Surrogate-model predictions

{"formula": "I41/amd Sn(100) on Fm-3m Al(100)", "xc": "estimated r2SCAN+rVV10", "work of separation [J/m2]": 1.3}
{"formula": "ZrN(100) (Fm-3m)/NaRhO2(0001) (R-3m) interface", "xc": "estimated r2SCAN+rVV10", "remark": "this method failed a lab check: work of separation", "work of separation [J/m2]": 0.5}
{"formula": "TaN(10-10) (P-62m)/AlF3(01-12) (R-3c) interface", "xc": "estimated r2SCAN+rVV10", "remark": "this method failed a lab check: work of separation", "work of separation [J/m2]": 1.4}
{"formula": "Nb3Au(100) (Pm-3n)/Al2O3(11-23) (R-3c) interface", "xc": "estimated r2SCAN+rVV10", "remark": "this method failed a lab check: work of separation", "work of separation [J/m2]": 2.3}
{"formula": "P4/mmm BaNb4O6(001) on F-43m InP(100)", "xc": "estimated r2SCAN+rVV10", "remark": "this method failed a lab check: work of separation", "work of separation [J/m2]": 1.4}
{"formula": "Ba3SnO(100) (Pm-3m)/LaSn3(100) (Pm-3m) interface", "xc": "estimated r2SCAN+rVV10", "work of separation [J/m2]": 1.4}
{"formula": "Cmc21 WP2(021) on Pnma NiSi(111)", "xc": "estimated r2SCAN+rVV10", "work of separation [J/m2]": 2.5}
{"formula": "Fm-3m YSe(100) on P-3m1 Hf2N2S(01-11)", "xc": "estimated r2SCAN+rVV10", "remark": "this method failed a lab check: work of separation", "work of separation [J/m2]": 0.8}
{"formula": "ThSe(100) (Fm-3m)/BaHfN2(001) (P4/nmm) interface", "xc": "estimated r2SCAN+rVV10", "remark": "this method failed a lab check: work of separation", "work of separation [J/m2]": 1.2}
{"formula": "HfB12(111) (Fm-3m)/Cu3Al(100) (Pmmn) interface", "xc": "estimated r2SCAN+rVV10", "work of separation [J/m2]": 4.1}
{"formula": "CuPd(110) on Sb2O3(100) (valentinite structure)", "xc": "estimated r2SCAN+rVV10", "remark": "this method failed a lab check: a work of adhesion's change between two substrates", "work of separation [J/m2]": 0.7}
{"formula": "Cu3Au(111) (Pm-3m)/Nb(110) (Im-3m) interface", "xc": "estimated r2SCAN+rVV10", "work of separation [J/m2]": 3.7}
{"formula": "Ag(111) (Fm-3m)/TiTe2(0001) (P-3m1) interface", "xc": "estimated r2SCAN+rVV10", "work of separation [J/m2]": 1}
{"formula": "PrHg(110) (Pm-3m)/Nd(0001) (P63/mmc) interface", "xc": "estimated r2SCAN+rVV10", "work of separation [J/m2]": 1.8}
{"formula": "P4132 Nb3Al2C(100) on Fm-3m Pt(100)", "xc": "estimated r2SCAN+rVV10", "work of separation [J/m2]": 5.6}
{"formula": "Nb(110) on ZnO(10−10) (wurtzite structure)", "xc": "estimated r2SCAN+rVV10", "remark": "this method failed a lab check: a work of adhesion's change between two substrates", "work of separation [J/m2]": 2.6}